{"compound": "LaTa2N4", "space_group": "Cmcm", "method": "ML-r²SCAN", "shear modulus [GPa]": 146}
{"compound": "CaIrZn3", "space_group": "I4mm", "method": "ML-r²SCAN", "shear modulus [GPa]": 22.3}